These calculated values have been blurred a little, so none is exact

Formula, Symmetry, Case, Functional, Remark, Result
4H-SiC, P63mc, Mg on Si's site next to Si on C's site, approximate HSE06, -, pair binding energy (Mg_Si(0) + Si_C(0) → Mg_Si–Si_C(0)) 1.84 eV
α-quartz SiO2, -, P on the Si sublattice next to one Mg atom in place of a host Si atom, approximate HSE06, -, binding energy (positive if they attract) (Mg_Si(-1) + P_Si(+1) → Mg_Si–P_Si(0)) 1.68 eV
diamond-cubic Ge, Fd-3m, Sb_Ge-V_Ge pair, approximate HSE06, -, binding energy with the Fermi level at the conduction band's bottom 1.54 eV
HfZrO4, Pc, "F_O-H_i pair, an ordered alloy", approximate HSE06, -, binding energy (positive if they attract) (F_O(+1) + H_i(+1) → F_O–H_i(+2)) -0.11 eV
zinc-blende GaAs, -, In at a site normally held by Ga immediately neighbouring Se occupying one As site, approximate HSE06, -, binding energy associated with In_Ga(0) + Se_As(+1) → In_Ga–Se_As(+1) 0.22 eV
sapphire (Al2O3), -, complex of a carbon atom occupying an aluminum site and silicon substituting for aluminum, approximate HSE06, -, binding energy (positive if they attract) (C_Al(0) + Si_Al(+1) → C_Al–Si_Al(+1)) 0.66 eV
wurtzite GaN, P63mc, C on Ga's site next to Sn on Ga's site, approximate HSE06, -, binding energy (positive if they attract) (C_Ga(+1) + Sn_Ga(+1) + 2 e⁻ → C_Ga–Sn_Ga(0)) 1.34 eV
2H-MoS2, P63/mmc, 1NN complex of one Re atom in place of a host Mo atom with the C_S substitutional defect, approximate HSE06, the donor level of Re_Mo is probably too deep, "energy lowering upon pairing, C_S(-1) + Re_Mo(+1) → C_S–Re_Mo(0) 0.78 eV"
rutile TiO2, -, niobium on the titanium site next to a V_Ti vacancy, approximate HSE06, sensitive to the host's soft mode; the host may rearrange around Nb_Ti–v_Ti(+1); the host may rearrange around v_Ti(0), binding energy (positive if they attract) (Nb_Ti(+1) + v_Ti(0) → Nb_Ti–v_Ti(+1)) 0.48 eV
2H-AlN, -, Ge_Al-V_Al pair, approximate HSE06, v_Al can rearrange into a lower defect, binding energy (attraction positive) for Ge_Al(+1) + v_Al(-3) → Ge_Al–v_Al(-2) 1.7 eV
wurtzite ZnO, -, nearest-neighbor pair of a H interstitial and substitutional Ag on the Zn sublattice, approximate HSE06, -, binding energy (Fermi level at the conduction band's bottom) 1.45 eV
cubic Sc2O3, -, one Si atom in place of a host Sc atom paired with the N_O substitutional defect at nearest-neighbour distance, approximate HSE06, -, stabilization energy of the pair in N_O(+3) + Si_Sc(+1) → N_O–Si_Sc(+4) 1.67 eV
bixbyite In2O3, Ia-3, substitutional W on the In site paired with an extra H atom between lattice sites at nearest-neighbour distance, approximate HSE06, -, E_B (neutral) -0.36 eV
m-HfO2, -, S on O's site next to Zr on Hf's site, approximate HSE06, S_O–Zr_Hf(+6) has rearranged away from the named sites; S_O–Zr_Hf(+6) may not be converged; the host may rearrange around S_O(+6); S_O(+6) may not be converged, fixed-charge binding energy for S_O(+6) + Zr_Hf(0) → S_O–Zr_Hf(+6) -0.19 eV
zircon-type HfSiO4, -, interstitial H beside N substituting for O, approximate HSE06, -, binding energy (positive if they attract) (N_O(+1) + H_i(+1) → N_O–H_i(+2)) 0.69 eV
monoclinic ZrO2, P21/c, "C on the O site next to an extra, interstitial F atom", approximate HSE06, C_O–F_i(+2) can rearrange into a lower defect; C_O–F_i can rearrange into a lower defect; F_i can rearrange into a lower defect, binding energy (positive if they attract) (C_O(+3) + F_i(-1) → C_O–F_i(+2)) 1.69 eV
bixbyite Y2O3, -, single O vacancy next to a single Hf atom replacing Y, approximate HSE06, -, pair binding energy (Hf_Y(+1) + v_O(+2) → Hf_Y–v_O(+3)) -0.72 eV
β-Si3N4, -, O interstitial beside a Si vacancy, approximate HSE06, the host may rearrange around v_Si–O_i(-5); v_Si–O_i(-5) may not be converged; v_Si–O_i can rearrange into a lower defect; v_Si can rearrange into a lower defect; the host may rearrange around O_i(-2), binding energy (attraction positive) for v_Si(-3) + O_i(-2) → v_Si–O_i(-5) -1.05 eV
silicon, -, Bi_Si-Sb_Si pair, approximate HSE06, -, complex binding energy for total charge 0 -0.35 eV
"crystalline InGaZnO4, with Ga and Zn ordered in rows", -, Mg on Zn's site next to a vacancy of Zn, approximate HSE06, -, reaction energy gain for Mg_Zn(0) + v_Zn(-2) → Mg_Zn–v_Zn(-2) -0.14 eV
hexagonal La2O3, -, vacancy left by a missing O atom as a nearest neighbour of a vacancy on the La sublattice, approximate HSE06, -, energy gain upon v_La(-3) + v_O(+1) → v_La–v_O(-2) 0.94 eV
β-Ga2O3, -, complex of In at a site normally held by Ga and N substituting for O at nearest-neighbour separation, approximate HSE06, In_Ga–N_O(+4) can rearrange into a lower defect; In_Ga–N_O(+4) has rearranged away from the named sites; In_Ga–N_O(+4) may not be converged; the host may rearrange around In_Ga–N_O(+4), fixed-charge binding energy (q = +4) -1.7 eV
bulk hexagonal BN, -, Si on the B site beside B in place of one N atom, approximate HSE06, B_N–Si_B(-3) may not be converged, binding energy associated with B_N(-2) + Si_B(-1) → B_N–Si_B(-3) 0.32 eV
cubic diamond (C), -, V_C vacancy beside a Mg_C substitution, approximate HSE06, -, binding energy (positive if they attract) (between neutral defects) 8.16 eV